# Learned estimates of DFT results for possibly hypothetical materials

ML-r2SCAN with HSE06's shift gives B2O3/Y2O3-doped SiO2 glass (10.1 mol% B2O3 and 8.9 mol% Y2O3) (remark: a learned potential made the glass; this method failed a lab check) a predicted Tauc optical gap of 6.8 eV.

ML-r2SCAN with HSE06's shift gives a-As$_{13}$Ge$_{21}$Se$_{66}$ (remark: a learned potential made the glass; this method failed a lab check) a predicted Tauc optical gap of 1.7 eV.

ML-r2SCAN with HSE06's shift predicts that amorphous Hf55Al26Ta19 oxide (remark: a learned potential made the glass; this method failed a lab check) has a predicted Tauc optical gap of 5.0 eV.

ML-r2SCAN with HSE06's shift gives a-In$_{36}$Se$_{58}$Y$_6$ (remark: a learned potential made the glass; this method failed a lab check) a predicted Tauc optical gap of 1.4 eV.

ML-r2SCAN with HSE06's shift gives amorphous Zr54Ge25Ga21 oxide (remark: a learned potential made the glass; this method failed a lab check) a predicted Tauc optical gap of 5.1 eV.

ML-r2SCAN with HSE06's shift predicts that a-Al$_{47}$As$_{25}$Ga$_{10}$Se$_{18}$ (remark: a learned potential made the glass; this method failed a lab check) has a predicted Tauc optical gap of 1.8 eV.

ML-r2SCAN with HSE06's shift gives a-Al$_{15}$S$_{36}$Se$_{49}$ (remark: a learned potential made the glass; this method failed a lab check) a predicted Tauc optical gap of 1.5 eV.

ML-r2SCAN with HSE06's shift predicts that a-Ge$_{10}$Sb$_{10}$Se$_{73}$Te$_7$ (remark: a learned potential made the glass; this method failed a lab check) has a predicted Tauc optical gap of 1.4 eV.

ML-r2SCAN with HSE06's shift predicts that a-Zr$_{0.59}$Y$_{0.41}$O$_x$N$_y$ (N/(N+O) = 0.21) (remark: a learned potential made the glass; this method failed a lab check) has a predicted Tauc optical gap of 3.6 eV.

ML-r2SCAN with HSE06's shift gives a-As$_{27}$O$_{42}$Si$_{31}$ (remark: a learned potential made the glass; this method failed a lab check) a predicted Tauc optical gap of 3.8 eV.

ML-r2SCAN with HSE06's shift gives a-As$_{15}$Ge$_{23}$Se$_{37}$Te$_{25}$ (remark: a learned potential made the glass; this method failed a lab check) a predicted Tauc optical gap of 1.0 eV.

ML-r2SCAN with HSE06's shift gives a-Ta$_{0.59}$Al$_{0.34}$Ge$_{0.07}$O$_{2.125}$ (remark: a learned potential made the glass; this method failed a lab check) a predicted Tauc optical gap of 4.9 eV.